Estimated by a model fitted to DFT

[ML-predicted HSE06] β-Ga2O3, vacancy left by a missing O atom paired with K at a site normally held by Ga at nearest-neighbour distance: pair binding energy (K_Ga(0) + v_O(+2) → K_Ga–v_O(+2)) = 1.86 eV
[estimated HSE06] ZnTe [F-43m], Si migration by the vacancy mechanism, zinc-blende, on Zn's site, paired with a vacancy of Zn, charge 0: rate-limiting migration barrier = 2 eV
[ML-HSE06] InGaZnO4 [P2/m], W_In-W_In pair, an ordered alloy: energy lowering upon pairing, W_In(+1) + W_In(+2) → W_In–W_In(+3) = -0.22 eV
[surrogate HSE06] α-Al2O3 [R-3c], V_Al defect immediately neighbouring the Cd_Al substitutional defect: energy gain upon Cd_Al(-1) + v_Al(+1) → Cd_Al–v_Al(0) = 0.89 eV
[surrogate r2SCAN] LaAlO3 [R-3c], Zr migration by the interstitial mechanism, rhombohedral, charge +4: diffusion barrier = 2.93 eV
[surrogate HSE06] β-Si3N4, Ge on Si's site next to Sr on Si's site (remark: shallow levels aren't counted): (-1/-2) level measured from the valence band maximum = 2.21 eV
[surrogate HSE06] hafnon, HfSiO4, substitutional Cd on the Hf site in the first coordination shell of substitutional Ag on the Si site (remark: shallow levels aren't counted): ε(-2/-3) above the valence band maximum = 2.14 eV
[surrogate HSE06] polar orthorhombic HfO2, interstitial Cr atom with a single Al atom replacing Hf as its nearest neighbour: E_B (neutral) = 3.82 eV
[estimated HSE06] 4H-SiC, As_C substitutional defect adjacent to one F atom in an interstitial position: neutral-state association energy = 3.78 eV
[ML-HSE06] rutile SnO2, Nb_Sn-Na_i pair: pair binding energy at total charge +2 = -0.25 eV
[estimated HSE06] baddeleyite (ZrO2), Li_Zr substitutional defect adjacent to substitutional Ba on the Zr site (remark: shallow levels aren't counted): 0/-1 charge-state transition energy above the VBM = 1 eV
[estimated HSE06] rutile TiO2 [P42/mnm], Ta_Ti-Co_i complex: energy lowering upon pairing, Ta_Ti(+1) + Co_i(+1) → Ta_Ti–Co_i(+2) = 0 eV
[surrogate HSE06] HfZrO4 [Pc], 1NN complex of W substituting for Hf with the Mg_Zr substitutional defect, an ordered alloy (remark: shallow levels aren't counted): transition level below conduction band (-3/-5) = 0.31 eV
[ML-predicted HSE06] wurtzite AlN, C_N substitutional defect as a nearest neighbour of interstitial O: binding energy associated with C_N(+1) + O_i(+1) → C_N–O_i(+2) = 2.84 eV
[ML-HSE06] diamond, In on C's site next to Si on C's site: binding energy for In_C(+1) + Si_C(0) → In_C–Si_C(+1) = 0.84 eV
[estimated HSE06] wurtzite ZnO, one N atom in an interstitial position immediately neighbouring Mn at a site normally held by Zn: binding energy (positive if they attract) (Mn_Zn(+1) + N_i(+1) → Mn_Zn–N_i(+2)) = 0.26 eV
[ML-HSE06] wurtzite GaN, Mn_Ga-Cu_i pair: energy released by the reaction Mn_Ga(0) + Cu_i(+1) → Mn_Ga–Cu_i(+1) = 0.84 eV
[estimated HSE06] MoS2 [P63/mmc], interstitially diffusing W in charge state +4, bulk 2H: migration enthalpy = 1.6 eV
[ML-predicted HSE06] α-quartz SiO2, Sn replacing a Si atom paired with Sn replacing a Si atom: defect-pair binding energy for Sn_Si(0) + Sn_Si(0) → Sn_Si–Sn_Si(0) = -0.15 eV
[ML-HSE06] cubic Sc2O3 [Ia-3], C on the O sublattice adjacent to the Fe interstitial (remark: shallow levels aren't counted): ε(+5/+4) − E_V = 2.11 eV
[surrogate HSE06] silicon, Pt_Si-Cr_i complex: binding energy (positive if they attract) (Pt_Si(0) + Cr_i(+1) → Pt_Si–Cr_i(+1)) = 0.85 eV
[ML-r2SCAN] GeO2 [P42/mnm], migration of interstitial Fe, rutile, charge +3: long-range migration barrier = 0.84 eV
[ML-HSE06] h-BN [P63/mmc], Al occupying one B site in the first coordination shell of a single Nb atom replacing B (remark: shallow levels aren't counted): transition level below conduction band (+2/+1) = 3.79 eV
[ML-HSE06] ceria (CeO2) [Fm-3m], one Be atom in an interstitial position as a nearest neighbour of Cd occupying one Ce site: binding energy for Cd_Ce(-1) + Be_i(+2) → Cd_Ce–Be_i(+1) = 1.13 eV
[ML-r2SCAN] YOF, mobile interstitial Ti carrying total charge +2, rhombohedral: diffusion barrier = 1.5 eV
[ML-predicted HSE06] α-SnO [P4/nmm], iron interstitial beside fluorine substituting for oxygen: binding energy (positive if they attract) (F_O(+1) + Fe_i(+1) → F_O–Fe_i(+2)) = -0.21 eV
[surrogate HSE06] sinoite (Si2N2O), Cr at an interstitial site paired with one As atom in place of a host O atom at nearest-neighbour distance: binding energy (attraction positive) for As_O(0) + Cr_i(+1) → As_O–Cr_i(+1) = 1.51 eV
[ML-predicted HSE06] zinc-blende GaAs, calcium atom occupying a gallium site next to an extra, interstitial hydrogen atom: binding energy evaluated at the conduction band's bottom = -0.09 eV
[estimated HSE06] wurtzite BeO [P63mc], W_Be substitution beside magnesium substituting for beryllium (remark: shallow levels aren't counted): E(+2/+1) − E_VBM = 4.66 eV
[surrogate HSE06] hexagonal La2O3, C_La-O_i pair (remark: shallow levels aren't counted): thermodynamic charge transition level (+4/+3) from the valence band = 0.45 eV
[ML-HSE06] zinc-blende CdTe [F-43m], vacancy on the Te sublattice and one Mn atom in an interstitial position side by side: binding energy (positive if they attract) (between neutral defects) = 0.81 eV